A fitted model's guesses (not simulated directly):

When the (0001) face of Ba2SrZn3F12 [#166] (from the bulk band edges) is calculated with ML-hybrid DFT (HSE06), the ionization potential (IP) is 7.8 eV.
We ran ML-DFT (r2SCAN) on the (120) surface of Co2Si [Pbcm] and found that its E_vac − E_F is 4.8 eV.
We ran ML-r2SCAN+rVV10 on Fm-3m BaF2(111) on P-3m1 Er2O2Se(0001) (remark: this method failed a lab check) and found that its ideal work of separation (W_sep) is 1.0 J m⁻².
We ran an ML model of a dielectric-dependent hybrid with spin–orbit coupling on the CaTiO3–YGaO3 heterointerface (substrate: PrScO3(001)) (remark: this method failed a lab check) and found that its conduction band offset ΔE_c (positive if lower in CaTiO3) is 1.6 eV.